Al0.0625Ga0.9375As/GaAs0.8125Sb0.1875 on Al0.1875Ga0.8125As(110) by ML-HSE06 with spin–orbit coupling (remark: this method failed a lab check) → ΔE_c (GaAs0.8125Sb0.1875 relative to Al0.0625Ga0.9375As) 0.0 eV
Hg0.3125Cd0.6875Te/MgTe heterostructure on CdTe(001) by ML-HSE06 with spin–orbit coupling (remark: this method failed a lab check) → ΔE_c (MgTe relative to Hg0.3125Cd0.6875Te) 1.4 eV
In0.5Ga0.5As/ZnSe0.375Te0.625 heterostructure on Al0.25Ga0.75As(001) by ML-HSE06 with spin–orbit coupling (remark: this method failed a lab check) → ΔE_c (ZnSe0.375Te0.625 relative to In0.5Ga0.5As) 0.9 eV
In0.3125Ga0.6875Sb/MgS0.3125Se0.6875 on InP(001) by ML-HSE06 with spin–orbit coupling (remark: this method failed a lab check) → ΔE_c (MgS0.3125Se0.6875 relative to In0.3125Ga0.6875Sb) 0.4 eV
Si0.5625Ge0.4375/Si0.46875Ge0.53125 heterostructure on Ge(110) by ML-HSE06 with spin–orbit coupling (remark: this method failed a lab check) → ΔE_c (Si0.46875Ge0.53125 relative to Si0.5625Ge0.4375) 0.1 eV
Zn0.3125Cd0.5Mg0.1875Se/CdS0.8125Se0.0625Te0.125 heterostructure on ZnSe0.3125Te0.6875(110) by ML-HSE06 with spin–orbit coupling (remark: this method failed a lab check) → ΔE_c (CdS0.8125Se0.0625Te0.125 relative to Zn0.3125Cd0.5Mg0.1875Se) -0.3 eV
ZnS0.1875Te0.8125/Al0.625Ga0.375As0.4375Sb0.5625 heterostructure on In0.8125Al0.1875P(001) by ML-HSE06 with spin–orbit coupling (remark: this method failed a lab check) → ΔE_c (Al0.625Ga0.375As0.4375Sb0.5625 relative to ZnS0.1875Te0.8125) -0.1 eV
Al0.0625Ga0.9375As/In0.25Al0.5Ga0.25Sb heterostructure on InAs(001) by ML-HSE06 with spin–orbit coupling (remark: this method failed a lab check) → ΔE_c (In0.25Al0.5Ga0.25Sb relative to Al0.0625Ga0.9375As) 1.1 eV
In0.1875Ga0.8125As0.3125Sb0.6875/GaSb heterostructure on InP(001) by ML-HSE06 with spin–orbit coupling (remark: this method failed a lab check) → ΔE_c (GaSb relative to In0.1875Ga0.8125As0.3125Sb0.6875) 0.4 eV
In0.4375Ga0.5625P/Cd0.4375Mg0.5625Te on In0.4375Al0.5625As0.375P0.625(001) by ML-HSE06 with spin–orbit coupling (remark: this method failed a lab check) → ΔE_c (Cd0.4375Mg0.5625Te relative to In0.4375Ga0.5625P) 0.2 eV
In0.125Ga0.875As0.6875Sb0.3125/Al0.25Ga0.75As0.9375Sb0.0625 heterostructure on GaAs(001) by ML-HSE06 with spin–orbit coupling (remark: this method failed a lab check) → ΔE_c (Al0.25Ga0.75As0.9375Sb0.0625 relative to In0.125Ga0.875As0.6875Sb0.3125) 0.2 eV
ZnS0.5625Te0.4375/AlAs0.625P0.375 heterostructure on GaAs0.625P0.375(001) by ML-HSE06 with spin–orbit coupling (remark: this method failed a lab check) → ΔE_c (AlAs0.625P0.375 relative to ZnS0.5625Te0.4375) -0.4 eV
Al0.75Ga0.25As0.4375P0.5625/Al0.9375Ga0.0625As0.375Sb0.625 heterostructure on InP(001) by ML-HSE06 with spin–orbit coupling (remark: this method failed a lab check) → ΔE_c (Al0.9375Ga0.0625As0.375Sb0.625 relative to Al0.75Ga0.25As0.4375P0.5625) 0.5 eV
In0.5Al0.375Ga0.125As/In0.5Al0.5As0.625Sb0.375 on InP(001) by ML-HSE06 with spin–orbit coupling (remark: this method failed a lab check) → ΔE_c (In0.5Al0.5As0.625Sb0.375 relative to In0.5Al0.375Ga0.125As) 0.3 eV
In0.3125Ga0.6875As0.1875Sb0.8125/ZnTe heterostructure on InP(110) by ML-HSE06 with spin–orbit coupling (remark: this method failed a lab check) → ΔE_c (ZnTe relative to In0.3125Ga0.6875As0.1875Sb0.8125) 0.8 eV
GaSb/In0.0625Al0.9375Sb heterostructure on InP(001) by ML-HSE06 with spin–orbit coupling (remark: this method failed a lab check) → ΔE_c (In0.0625Al0.9375Sb relative to GaSb) -0.1 eV
InAs0.375P0.625/In0.375Al0.625As0.875Sb0.125 heterostructure on In0.625Al0.375As(001) by ML-HSE06 with spin–orbit coupling (remark: this method failed a lab check) → ΔE_c (In0.375Al0.625As0.875Sb0.125 relative to InAs0.375P0.625) 0.5 eV
GaAs0.6875Sb0.3125/InP heterostructure on InP(110) by ML-HSE06 with spin–orbit coupling (remark: this method failed a lab check) → ΔE_c (InP relative to GaAs0.6875Sb0.3125) 0.1 eV
GaAs0.875Sb0.125/Al0.75Ga0.25As0.9375Sb0.0625 heterostructure on GaAs(001) by ML-HSE06 with spin–orbit coupling (remark: this method failed a lab check) → ΔE_c (Al0.75Ga0.25As0.9375Sb0.0625 relative to GaAs0.875Sb0.125) 0.2 eV
Hg0.4375Mg0.5625S/AlAs0.75Sb0.25 heterostructure on GaAs0.55P0.45(110) by ML-HSE06 with spin–orbit coupling (remark: this method failed a lab check) → ΔE_c (AlAs0.75Sb0.25 relative to Hg0.4375Mg0.5625S) 0.4 eV
Al0.875Ga0.125As/Al0.5Ga0.5As0.9375P0.0625 heterostructure on GaAs(001) by ML-HSE06 with spin–orbit coupling (remark: this method failed a lab check) → ΔE_c (Al0.5Ga0.5As0.9375P0.0625 relative to Al0.875Ga0.125As) 0.2 eV
Zn0.4375Cd0.5625Se/Zn0.5625Mg0.4375Se0.8125Te0.1875 heterostructure on Zn0.3125Cd0.6875Se(001) by ML-HSE06 with spin–orbit coupling (remark: this method failed a lab check) → ΔE_c (Zn0.5625Mg0.4375Se0.8125Te0.1875 relative to Zn0.4375Cd0.5625Se) 0.7 eV
InAs0.875Sb0.125/In0.625Al0.0625Ga0.3125As heterostructure on In0.875Ga0.125As(001) by ML-HSE06 with spin–orbit coupling (remark: this method failed a lab check) → ΔE_c (In0.625Al0.0625Ga0.3125As relative to InAs0.875Sb0.125) 0.1 eV
GaAs/In0.5Al0.5As on GaAs(001) by ML-HSE06 with spin–orbit coupling (remark: this method failed a lab check) → ΔE_c (In0.5Al0.5As relative to GaAs) 0.1 eV
In0.5625Ga0.4375P/GaAs0.625P0.375 heterostructure on GaP(001) by ML-HSE06 with spin–orbit coupling (remark: this method failed a lab check) → ΔE_c (GaAs0.625P0.375 relative to In0.5625Ga0.4375P) 0.2 eV
AlAs0.875P0.125/In0.25Al0.75As0.4375P0.5625 heterostructure on GaAs0.0625P0.9375(001) by ML-HSE06 with spin–orbit coupling (remark: this method failed a lab check) → ΔE_c (In0.25Al0.75As0.4375P0.5625 relative to AlAs0.875P0.125) 0.0 eV
In0.1875Ga0.8125As/AlAs0.625Sb0.375 on GaAs(001) by ML-HSE06 with spin–orbit coupling (remark: this method failed a lab check) → ΔE_c (AlAs0.625Sb0.375 relative to In0.1875Ga0.8125As) 0.2 eV
In0.125Ga0.875As/In0.6875Al0.1875Ga0.125P heterostructure on GaAs(001) by ML-HSE06 with spin–orbit coupling (remark: this method failed a lab check) → ΔE_c (In0.6875Al0.1875Ga0.125P relative to In0.125Ga0.875As) 0.3 eV
In0.0625Al0.9375As0.9375Sb0.0625/GaP0.25Sb0.75 heterostructure on Ge(001) by ML-HSE06 with spin–orbit coupling (remark: this method failed a lab check) → ΔE_c (GaP0.25Sb0.75 relative to In0.0625Al0.9375As0.9375Sb0.0625) 0.2 eV
Si0.875Ge0.125/In0.5Al0.5As0.625P0.375 on GaAs(001) by ML-HSE06 with spin–orbit coupling (remark: this method failed a lab check) → ΔE_c (In0.5Al0.5As0.625P0.375 relative to Si0.875Ge0.125) 0.7 eV
Hg0.5Cd0.5Se/GaSb heterostructure on InAs(001) by ML-HSE06 with spin–orbit coupling (remark: this method failed a lab check) → ΔE_c (GaSb relative to Hg0.5Cd0.5Se) 1.1 eV
In0.6875Al0.0625Ga0.25As/In0.8125Al0.1875As0.75P0.25 heterostructure on In0.375Al0.625As(001) by ML-HSE06 with spin–orbit coupling (remark: this method failed a lab check) → ΔE_c (In0.8125Al0.1875As0.75P0.25 relative to In0.6875Al0.0625Ga0.25As) 0.2 eV